# Surrogate-model predictions (not simulated directly)

- Nd<sub>5</sub>K<sub>4</sub>As<sub>4</sub>Cl<sub>7</sub>O<sub>20</sub> [C2/c]: ML-r²SCAN (remark: without LO-TO splitting) highest phonon wavenumber at q = 0 (without LO–TO splitting) 935 cm^-1
- Pd6SnSb [P4/mmm]: ML-r²SCAN (remark: without LO-TO splitting) highest phonon wavenumber at q = 0 (without LO–TO splitting) 201 cm^-1
- TiMg<sub>2</sub>O<sub>4</sub> [C222<sub>1</sub>]: ML-r2SCANh (remark: without LO-TO splitting) highest phonon wavenumber at q = 0 (without LO–TO splitting) 758 cm^-1
- Mg2Ge3O8 [C2/m]: ML-r²SCAN (remark: without LO-TO splitting) highest phonon wavenumber at q = 0 (without LO–TO splitting) 747 cm^-1
- Sn<sub>6</sub>SrBa<sub>2</sub>O<sub>15</sub> [P2/c]: ML-r²SCAN (remark: without LO-TO splitting) highest phonon wavenumber at q = 0 (without LO–TO splitting) 750 cm^-1
- Al<sub>2</sub>SrP<sub>2</sub> [P6<sub>3</sub>/mmc]: ML-r2SCANh (remark: without LO-TO splitting) highest phonon wavenumber at q = 0 (without LO–TO splitting) 436 cm^-1
- LuKSiS<sub>4</sub> [P2<sub>1</sub>]: ML-r²SCAN (remark: without LO-TO splitting) highest phonon wavenumber at q = 0 (without LO–TO splitting) 568 cm^-1
- TiLaSrO<sub>4</sub> [I4mm]: ML-r2SCAN+U (remark: without LO-TO splitting) highest phonon wavenumber at q = 0 (without LO–TO splitting) 610 cm^-1
- LiAlHf<sub>2</sub>N<sub>4</sub> [Pbcn]: ML-r²SCAN (remark: without LO-TO splitting) highest phonon wavenumber at q = 0 (without LO–TO splitting) 776 cm^-1
- AlPSe2S2 [P1]: ML-r2SCAN+rVV10 (remark: without LO-TO splitting) highest phonon wavenumber at q = 0 (without LO–TO splitting) 548 cm^-1
- Hg<sub>4</sub>Cd<sub>6</sub>Mg<sub>5</sub>Se<sub>15</sub> [Cmc2<sub>1</sub>]: ML-r2SCANh (remark: without LO-TO splitting) highest phonon wavenumber at q = 0 (without LO–TO splitting) 310 cm^-1
- ZrCu<sub>2</sub>Gd<sub>2</sub>La<sub>2</sub>O<sub>10</sub> [P2<sub>1</sub>/c]: ML-r2SCAN+U (remark: without LO-TO splitting) highest phonon wavenumber at q = 0 (without LO–TO splitting) 689 cm^-1
- Ta<sub>7</sub>EuO<sub>19</sub> [P6<sub>3</sub>22]: ML-r²SCAN (remark: without LO-TO splitting) highest phonon wavenumber at q = 0 (without LO–TO splitting) 960 cm^-1
- AlGaCaO<sub>4</sub> [C2]: ML-r²SCAN (remark: without LO-TO splitting) highest phonon wavenumber at q = 0 (without LO–TO splitting) 854 cm^-1
- YLa<sub>3</sub>Se<sub>6</sub> [R-3]: ML-r2SCAN+rVV10 (remark: without LO-TO splitting) highest phonon wavenumber at q = 0 (without LO–TO splitting) 211 cm^-1
- PbZrO4 [I41/a]: ML-r2SCANh (remark: without LO-TO splitting) highest phonon wavenumber at q = 0 (without LO–TO splitting) 675 cm^-1
- Y<sub>11</sub>Co<sub>4</sub>Si<sub>15</sub>AuC [Fmmm]: ML-r²SCAN (remark: without LO-TO splitting) highest phonon wavenumber at q = 0 (without LO–TO splitting) 567 cm^-1
- orthorhombic N1 Nb1 Se2 Sr1 [Ima2]: ML-r2SCANh (remark: without LO-TO splitting) highest phonon wavenumber at q = 0 (without LO–TO splitting) 884 cm^-1
- S8H22Al2F2Sr2O8P2 [P-1]: ML-r2SCAN+rVV10 (remark: without LO-TO splitting) highest phonon wavenumber at q = 0 (without LO–TO splitting) 3740 cm^-1
- La<sub>2</sub>Sr<sub>3</sub>Ge<sub>3</sub>O<sub>12</sub> garnet: ML-r²SCAN (remark: without LO-TO splitting) highest phonon wavenumber at q = 0 (without LO–TO splitting) 771 cm^-1
- Tc<sub>7</sub>Be<sub>4</sub>Ge<sub>14</sub>B [Cm]: ML-r²SCAN (remark: without LO-TO splitting) highest phonon wavenumber at q = 0 (without LO–TO splitting) 638 cm^-1
- Nb<sub>3</sub>SbP<sub>6</sub>O<sub>24</sub> [R3]: ML-r²SCAN (remark: without LO-TO splitting) highest phonon wavenumber at q = 0 (without LO–TO splitting) 1258 cm^-1
- Al<sub>2</sub>BaO<sub>4</sub> [Fd-3m]: ML-r²SCAN (remark: without LO-TO splitting) highest phonon wavenumber at q = 0 (without LO–TO splitting) 806 cm^-1
- LuNa<sub>3</sub>F<sub>6</sub> [R3]: ML-r²SCAN (remark: without LO-TO splitting) highest phonon wavenumber at q = 0 (without LO–TO splitting) 465 cm^-1
- Y<sub>2</sub>CsFrI<sub>8</sub> [C2/c]: ML-r2SCAN+rVV10 (remark: without LO-TO splitting) highest phonon wavenumber at q = 0 (without LO–TO splitting) 177 cm^-1
- Ce<sub>2</sub>KCl<sub>4</sub>F<sub>3</sub> [Cmmm]: ML-r²SCAN (remark: without LO-TO splitting) highest phonon wavenumber at q = 0 (without LO–TO splitting) 393 cm^-1
- WSO6 [P21/c]: ML-r²SCAN (remark: without LO-TO splitting) highest phonon wavenumber at q = 0 (without LO–TO splitting) 1292 cm^-1
- GaInCa<sub>2</sub>Se<sub>5</sub> [Cmc2<sub>1</sub>]: ML-r2SCAN+rVV10 (remark: without LO-TO splitting) highest phonon wavenumber at q = 0 (without LO–TO splitting) 306 cm^-1
- CsSrYBr6 [P63mc]: ML-r2SCAN+rVV10 (remark: without LO-TO splitting) highest phonon wavenumber at q = 0 (without LO–TO splitting) 213 cm^-1
- Cd<sub>3</sub>Be<sub>2</sub>Sr<sub>3</sub>O<sub>8</sub> [Pbcm]: ML-r²SCAN (remark: without LO-TO splitting) highest phonon wavenumber at q = 0 (without LO–TO splitting) 914 cm^-1
- Li3Np2Cr2AgS8 [P-1]: ML-r²SCAN (remark: without LO-TO splitting) highest phonon wavenumber at q = 0 (without LO–TO splitting) 373 cm^-1
- TlNaO<sub>2</sub> [R-3m]: ML-r2SCAN+U (remark: without LO-TO splitting) highest phonon wavenumber at q = 0 (without LO–TO splitting) 444 cm^-1